Estimates, from a fitted model

Columns: ML-estimated highest optical phonon frequency [cm⁻¹]; ML-estimated thermal expansion coefficient [10⁻⁶/K]; ML-estimated thermal conductivity [W/(m K)]
Zr<sub>0.9</sub>Sc<sub>0.1</sub>O<sub>1.9174</sub>, 741, 8.3, 3.43
Sr<sub>2</sub>PtZrO<sub>6</sub>, 785, 8.0, 4.06
In<sub>3</sub>Sn<sub>2</sub>Sb<sub>4</sub>, 153, 14.7, 11.5
BeBi<sub>2</sub>MgSe<sub>5</sub>, 452, 13.7, 0.70
EuCrVS<sub>5</sub>, 427, 13.1, 1.53
BaTi(PO<sub>4</sub>)<sub>2</sub>, 1194, 7.9, 2.68
CeFeGe, 249, 12.8, 2.90
Ca<sub>3</sub>As<sub>2</sub>O<sub>8</sub> (space group P2<sub>1</sub>/c, monoclinic), 889, 12.4, 2.77
Cs<sub>2</sub>SeBr<sub>6</sub>, 220, 42.6, 0.498
NbTl<sub>3</sub>Se<sub>4</sub>, 284, 21.3, 0.347
MnNi<sub>2</sub>Mo<sub>3</sub>O<sub>9</sub>, 779, 8.1, 4.39
La<sub>4</sub>Ni<sub>4</sub>P, 284, 13.1, 3.90
KGeTe<sub>2</sub>, 239, 27.3, 0.87
P<sub>2</sub>Ru<sub>4</sub>Sc, 444, 10.1, 10.8
NaAg3(IrO3)2, 668, 9.4, 2.49
Cs<sub>2</sub>ZnC<sub>2</sub>, 1546, 24.0, 1.32
Sm<sub>3</sub>Co<sub>3</sub>Cl<sub>4</sub>O<sub>23</sub>, 1226, 19.2, 2.03
Gd<sub>4</sub>In<sub>3</sub>LaO<sub>12</sub> (space group R32, rhombohedral), 636, 8.7, 2.65
O<sub>2</sub>Er<sub>5</sub>In<sub>9</sub> (space group P4/nmm, tetragonal), 291, 16.1, 17.3
YAsO<sub>3</sub> (space group R-3, rhombohedral), 763, 13.7, 3.59
NiBiSe3, 230, 13.7, 1.11
K2Cu2SO6, 1092, 18.5, 2.22
CsTe<sub>2</sub>I, 151, 33.5, 0.62
Hf<sub>0.25</sub>H<sub>0.75</sub>N<sub>0.8</sub> (space group Fm-3m, cubic), 3338, 17.9, 3.57
La<sub>8</sub>Ga<sub>2</sub>SiO<sub>17</sub>, 821, 9.3, 2.02
NiMoF<sub>6</sub>, 623, 20.7, 3.35
CuSeO<sub>4</sub>, 937, 12.8, 3.10
LaB<sub>2</sub>As<sub>3</sub>O<sub>12</sub>, 1095, 7.4, 4.30
NiBi<sub>2</sub>O<sub>6</sub>, 682, 7.1, 7.6
Sr<sub>2</sub>Fe<sub>0.8</sub>Ni<sub>0.2</sub>TeO<sub>6</sub>, 759, 9.7, 3.20
Ti<sub>3</sub>ScAu<sub>2</sub>, 268, 11.0, 15.0
Cs<sub>2</sub>PdAs<sub>2</sub>, 301, 30.6, 0.71